# Approximate values from a learned model for known or invented materials (not calculations)

[ML-r2SCAN+U] rhombohedral Cr2 O6 Rh1 Y1 (R3), for T = 300 K: phonon thermal diffusivity = 5 mm²/s
[ML-DFT-r2SCAN] orthorhombic B1 Co2 Zn1 (Cmcm): bulk-to-shear modulus ratio = 2.0